Estimated by a model fitted to DFT

Task: estimate the surrogate HSE06 result for the W_Hf substitutional defect and a single C interstitial side by side in polar orthorhombic HfO2.
Answer: neutral binding energy 1.53 eV

Task: estimate the ML-predicted HSE06 result for an extra F atom between lattice sites and an interstitial Li atom on neighbouring sites in rutile (TiO2).
Answer: binding energy (positive if they attract) (F_i(0) + Li_i(+1) → F_i–Li_i(+1)) 0.15 eV

Task: estimate the ML-HSE06 result for Sr on Cu's site next to a vacancy of Cu in Cu2O (Pn-3m).
Answer: binding energy for all-neutral constituents 3.16 eV

Q: What does ML-predicted HSE06 give for Ag on Ga's site next to Hf on Ga's site in zinc-blende GaAs (F-43m)?
A: The pair binding energy (Ag_Ga(-1) + Hf_Ga(+1) → Ag_Ga–Hf_Ga(0)) is 0.37 eV.

Q: What does estimated HSE06 give for a complex of cadmium on the hafnium site and a nickel interstitial in HfSiO4 (I41/amd) (remark: shallow levels aren't counted)?
A: The +1/0 transition level relative to the CBM (downward) is 5.69 eV.

Q: What does ML-predicted r2SCAN give for the interstitial Sn atom with charge +2 in bixbyite In2O3?
A: The activation energy for migration is 1.5 eV.

Q: What does ML-predicted HSE06 give for C on O's site next to Sr on Al's site in alpha-Al2O3?
A: The energy lowering upon pairing, C_O(+3) + Sr_Al(-1) → C_O–Sr_Al(+2) is 2.87 eV.

Task: estimate the ML-predicted HSE06 result for Cl on Si's site next to P on C's site in 4H-SiC (P63mc).
Answer: binding energy (positive if they attract) (between neutral defects) 2.22 eV

Task: estimate the ML-predicted HSE06 result for a complex of a Cl atom at an interstitial site and a Fe_i interstitial in silicon.
Answer: neutral binding energy 0.7 eV

Q: What does ML-HSE06 give for substitutional Na on the Ga site paired with a single Be interstitial at nearest-neighbour distance in β-Ga2O3 (remark: shallow levels aren't counted)?
A: The +1/0 thermodynamic level (from VBM) is 0.75 eV.

Task: estimate the surrogate r2SCAN result for O_Ag + V_Ag complex in Ag (Fm-3m) (fcc).
Answer: kinetic barrier to long-range diffusion 0.51 eV

Q: What does surrogate HSE06 give for the 0 state of Si_O bound to a nearest-neighbour O vacancy in ZrO2 (P21/c) (monoclinic)?
A: The migration barrier is 2.56 eV.

Q: What does ML-estimated HSE06 give for Br on the O sublattice paired with a single Ga atom replacing Sn at nearest-neighbour distance in rutile SnO2?
A: The binding energy (attraction positive) for Br_O(+1) + Ga_Sn(-1) → Br_O–Ga_Sn(0) is 1.08 eV.

Task: estimate the estimated HSE06 result for a complex of the Mn interstitial and interstitial Cr at nearest-neighbour separation in wurtzite GaN (remark: shallow levels aren't counted).
Answer: transition level for +4/+3 relative to the VBM 0.64 eV

Q: What does ML-predicted HSE06 give for the As_N substitutional defect adjacent to a vacant Al site in wurtzite AlN (P63mc)?
A: The stabilization energy of the pair in As_N(+3) + v_Al(+1) → As_N–v_Al(+4) is 6.4 eV.

Task: estimate the ML-HSE06 result for I hopping via vacancies in ZnS (F-43m) (zinc-blende, on S's site, paired with a vacancy of S, charge -1).
Answer: rate-limiting migration barrier 3.11 eV